Predictions of a model fitted to DFT for known or invented materials.

Task: estimate the ML-r2SCAN result for FePd5Mg6 [Immm].
Answer: C33 158 GPa

Q: What does ML-r2SCAN give for Y2FeSn2MoRu3 [Pm] (remark: probably metallic, and in good metals electrons carry most of the heat)?
A: The minimal lattice thermal conductivity (k_min) is 0.794 W/(m K).

Q: What does ML-r2SCAN+U give for BCoTeO6 [P-31c]?
A: The VB1–VB2 splitting is 0.003 eV.

Task: estimate the ML-r2SCAN result for K2SrTiO4 [Pmn2_1].
Answer: index of refraction (n) 1.69

Q: What does ML-r2SCAN give for K2NaAsO4 [P31m] (calculated at 300 K)?
A: The lattice thermal conductivity along the c axis is 0.94 W/(m K).

Q: What does ML-r2SCAN give for SPtAuB [R3m]?
A: The position of the lowest plasmon resonance is 16.5 eV.

Task: estimate the ML-r2SCAN result for Sr3GaN3 [P6_3/m].
Answer: polaron-renormalized hole effective mass 3.47 m_0

Task: estimate the ML-r2SCAN result for ZrScRu [Cmcm].
Answer: electronic density of states at the Fermi level N(EF) 0.673 per eV per atom

Q: What does ML-r2SCAN give for La2CoCd4Ga3 [P-4m2]?
A: The speed of sound (longitudinal) is 3.83 km s⁻¹.

Task: estimate the ML-r2SCAN result for the neutral point defect V_Au in La3Ca2Au3Tl [Amm2] (Au-rich).
Answer: formation energy of the unrelaxed defect 1.94 eV

Q: What does ML-r2SCAN give for Sm4Zn5P [Pmmn]?
A: The crystal density is 7.30 g/cm^3.

Q: What does ML-r2SCAN give for LaCrIrS6 [P-1]?
A: The maximum local moment m_max is 2.43 Bohr magnetons.